Approximate values from a learned model for materials that may not exist (not first-principles results).

CuP2O6 (space group C2/c)
functional: ML-r2SCAN and HSE06
strongest infrared line wavenumber: 1022 1/cm

La(CO$_{3}$)F (space group P$\bar{6}$2m, No. 189)
functional: ML-r2SCAN
strongest infrared line wavenumber: 1470 1/cm

Co4TiO8 (space group C2/m)
functional: ML-r2SCAN
strongest infrared line wavenumber: 549 1/cm

CuBTeSe (space group Cc, No. 9)
functional: ML-r2SCAN
strongest infrared line wavenumber: 546 1/cm

Li10B14O25Br2 (space group F23)
functional: ML-r2SCAN
strongest infrared line wavenumber: 1005 1/cm

SrCa(O$_{2}$)$_{2}$ (space group P$\bar{1}$, No. 2)
functional: ML-r2SCAN
strongest infrared line wavenumber: 232 1/cm

CsBeVS$_{3}$ (space group P6$_{3}$/mmc, No. 194)
functional: ML-r2SCAN
strongest infrared line wavenumber: 439 1/cm

PdSiF$_{6}$ (space group R$\bar{3}$, No. 148)
functional: ML-r2SCAN+U and HSE06
strongest infrared line wavenumber: 678 1/cm